Crystal  Theory  Remark  Work of separation [J/m²]
tetragonal strontium molybdate (101) deposited on rhombohedral arsenic(0001)  ML-r2SCAN+rVV10  this method failed a lab check  0.33
cubic ZrRh3(100) deposited on rhombohedral LaCuO3(01-12)  ML-r2SCAN+rVV10  this method failed a lab check  5.37
trigonal IrGe4(0001) deposited on antifluorite diiridium phosphide (111)  ML-r2SCAN+rVV10  this method failed a lab check  3.01
orthorhombic platinum monogermanide (001) deposited on orthorhombic Cu3Sn(001)  ML-r2SCAN+rVV10  this method failed a lab check  1.86